Surrogate-model predictions

monoclinic HfO2, Mo(Hf)–O(i) pair by estimated HSE06 (remark: shallow levels aren't counted) -> ε(−/2−) − Ev 3.92 eV
beta-Ga2O3 (C2/m), Al(Ga)–La(Ga) pair by ML-HSE06 (remark: shallow levels aren't counted) -> ε(+/0) − Ev 0.6 eV
wurtzite BeO (P63mc), Ga(Be)–Li(Be) pair by ML-estimated HSE06 (remark: shallow levels aren't counted) -> ε(2−/4−) − Ev 9.55 eV
diamond cubic Si (Fd-3m), Al on Si's site next to Cd on Si's site by surrogate HSE06 (remark: shallow levels aren't counted) -> ε(0/−) − Ev 0.41 eV
cubic diamond (C), As(C)–F(C) pair by estimated HSE06 (remark: shallow levels aren't counted) -> ε(2+/+) − Ev 0.69 eV
rutile SnO2 (P42/mnm), N on O's site next to Si on O's site by ML-estimated HSE06 (remark: shallow levels aren't counted) -> ε(5+/3+) − Ev 1.25 eV
α-quartz SiO2 (P3221), Li on Si's site next to Sc on Si's site by estimated HSE06 (remark: shallow levels aren't counted) -> ε(+/0) − Ev 1.33 eV
CuAu-type In0.5Ga0.5As, F(As)–Nb(In) pair, alloy in an ordered configuration by ML-estimated HSE06 (remark: shallow levels aren't counted) -> ε(2+/0) − Ev 0.49 eV
tetragonal SrTiO3 (I4/mcm), Ag on Sr's site next to Fe on Ti's site by surrogate HSE06 (remark: shallow levels aren't counted) -> ε(3+/2+) − Ev 0.35 eV
ZnSe, Sc(Zn)–Cl(i) pair by ML-predicted HSE06 (remark: shallow levels aren't counted) -> ε(2+/+) − Ev 0.25 eV
4H-SiC (P63mc), B on C's site next to Ba on Si's site by estimated HSE06 (remark: shallow levels aren't counted) -> ε(+/0) − Ev 1 eV
BN (F-43m), Si(B)–Ti(B) pair by ML-HSE06 (remark: shallow levels aren't counted) -> ε(0/−) − Ev 5.58 eV
ZnGaInO4 (P2/m), As(In)–N(O) pair, alloy in an ordered configuration by ML-HSE06 (remark: shallow levels aren't counted) -> ε(2+/+) − Ev 0.83 eV
bixbyite In2O3 (Ia-3), F on O's site next to S on O's site by ML-HSE06 (remark: shallow levels aren't counted) -> ε(3+/+) − Ev 1.23 eV
ZrSiO4 (I41/amd), Te on O's site next to interstitial Co by ML-estimated HSE06 (remark: shallow levels aren't counted) -> ε(0/−) − Ev 5.48 eV
anatase (TiO2), Si(O)–Cu(i) pair by ML-HSE06 (remark: shallow levels aren't counted) -> ε(8+/7+) − Ev 1.14 eV
zinc-blende GaAs (F-43m), C on As's site next to interstitial F by surrogate HSE06 (remark: shallow levels aren't counted) -> ε(0/2−) − Ev 0.76 eV
β-Si3N4, Be(Si)–S(N) pair by ML-HSE06 (remark: shallow levels aren't counted) -> ε(+/0) − Ev 0.5 eV
α-Al2O3 (R-3c), Ca on Al's site next to interstitial N by ML-HSE06 (remark: shallow levels aren't counted) -> ε(2+/+) − Ev 0.88 eV
cubic Sc2O3 (Ia-3), Ba(Sc)–H(i) pair by ML-predicted HSE06 (remark: shallow levels aren't counted) -> ε(0/2−) − Ev 4.03 eV
GaN, As(N)–Hf(Ga) pair by ML-estimated HSE06 (remark: shallow levels aren't counted) -> ε(2+/+) − Ev 0.04 eV
AlN, Ga(N)–Ge(Al) pair by ML-estimated HSE06 (remark: shallow levels aren't counted) -> ε(0/−) − Ev 3.86 eV
HfSiO4 (I41/amd), Ta(Si)–Ta(Si) pair by ML-HSE06 (remark: shallow levels aren't counted) -> ε(−/2−) − Ev 6.24 eV
zinc-blende InP (F-43m), Ge on In's site next to interstitial N by ML-estimated HSE06 (remark: shallow levels aren't counted) -> ε(+/0) − Ev 0.43 eV
ordered Hf0.5Zr0.5O2 (Pc), Fe(Hf)–Hf(O) pair, alloy in an ordered configuration by surrogate HSE06 (remark: shallow levels aren't counted) -> ε(5+/4+) − Ev 1.82 eV
sinoite (Si2N2O), Nb(Si)–Nb(Si) pair by ML-estimated HSE06 (remark: shallow levels aren't counted) -> ε(2+/+) − Ev 2.39 eV
zinc-blende SiGe (F-43m), Au on Si's site next to Sb on Ge's site, an ordered alloy by ML-predicted HSE06 (remark: shallow levels aren't counted) -> ε(0/−) − Ev 0.57 eV
A-La2O3, Sc(La)–H(i) pair by ML-HSE06 (remark: shallow levels aren't counted) -> ε(+/−) − Ev 3.47 eV
2H-MoS2 (P63/mmc), B(Mo)–Nb(Mo) pair by ML-predicted HSE06 (remark: shallow levels aren't counted) -> ε(2−/3−) − Ev 1.1 eV
ZnO, Cu(Zn)–Sc(Zn) pair by surrogate HSE06 (remark: shallow levels aren't counted) -> ε(+/0) − Ev 2.23 eV
MgO, F(O)–P(O) pair by ML-estimated HSE06 (remark: shallow levels aren't counted) -> ε(2+/+) − Ev 1.88 eV
monoclinic ZrO2, C(Zr)–Sr(Zr) pair by estimated HSE06 (remark: shallow levels aren't counted) -> ε(2−/4−) − Ev 4.64 eV